Crystal, Space group, Case, Method, Remark, Result
PbTiO3/AgNbO3 on KTaO3(001), -, -, an ML model of a dielectric-dependent hybrid with spin–orbit coupling, this method failed a lab check, conduction-band edge of AgNbO3 above that of PbTiO3 -0.45 eV
amorphous Te80Bi20 oxide, -, -, ML-r²SCAN+rVV10, a learned potential made the glass, mass density ρm 6.19 g/cm^3
(100)-oriented SrNdYHfO6 surface, P2_1, -, ML-r²SCAN, -, surface formation energy 1.30 J/m^2
Ba2ZrO4, I4/mmm, "V_{Zr}⁰, Zr-rich", ML-r²SCAN, -, defect formation enthalpy ΔHf 15.68 eV
TaC(110) covered by Sn(100), -, -, ML-r²SCAN+rVV10, this method failed a lab check, interfacial work of separation 2.50 J/m^2
Ca16Sc5Ag15Pd18, I-42m, -, ML-r²SCAN, -, predicted electronic band gap 0.00 eV
orthorhombic thallous bromide, -, -, ML-r²SCAN+rVV10, without LO-TO splitting, highest optical phonon frequency at Γ 108 1/cm
Sr3P14, P2_1/c, O_{P}, ML-r²SCAN with HSE06 band edges, further charges may be stable, (+/0) defect level above the top of the valence band 1.54 eV
glassy Zr₃₀Li₆.₆O₆₃.₄, -, -, ML-r²SCAN with HSE06's shift, a learned potential made the glass; this method failed a lab check, predicted Tauc optical gap 5.15 eV
Na2CdTiO4, I-4, -, ML-r²SCAN, -, effective mass (holes) 4.7 m_e
(100)-oriented Hg2Bi2O5 surface, P-1, from the bulk band edges, ML-HSE, -, valence band maximum below the vacuum level 5.95 eV
Ca2ThO4, I4/mmm, -, ML-r²SCAN+rVV10, -, predicted electronic band gap 3.22 eV
Hf3B2, P4/mbm, -, ML-r²SCAN, -, shear modulus G 117 GPa
Hg0.625Cd0.375Te/Zn0.1875Cd0.5Mg0.3125Te on CdTe(001), -, -, ML-HSE06 with spin–orbit coupling, this method failed a lab check, conduction-band edge of Zn0.1875Cd0.5Mg0.3125Te above that of Hg0.625Cd0.375Te 1.09 eV
TlAlGeCl6, P312, -, ML-r²SCAN+U+rVV10, -, effective mass (holes) 2.84 m_e
(010)-oriented Mg2Sc2Mo3N8 surface, Cmcm, -, ML-r²SCAN, -, surface formation energy 1.57 J/m^2